At the ML-r2SCAN+U level, orthorhombic Ba2BiCoO5 (Pnma) shows a shear modulus of 30 GPa.
According to ML-DFT-r2SCAN, monoclinic Mg2Ge3 (P2_1/m) has a shear modulus of 26 GPa.
According to ML-r2SCAN+rVV10, orthorhombic Rb6Au2Se (Immm) has a shear modulus of 5 GPa.
At the ML-DFT-r2SCAN level, triclinic ScOsAl2 (P-1) shows a shear modulus of 66 GPa.
At the ML-DFT-r2SCAN level, hexagonal SeNi6As3P (P-6m2) shows a shear modulus of 44 GPa.
At the ML-r2SCAN+U level, monoclinic Na9La3Si4O20F2 (P2/m) shows a shear modulus of 32 GPa.
At the ML-r2SCAN+U+rVV10 level, Cd2Ag2O5 (Pna21) shows a shear modulus of 28 GPa.
According to ML-DFT-r2SCAN, orthorhombic InAl3Sb4 (Pmn2_1) has a shear modulus of 29 GPa.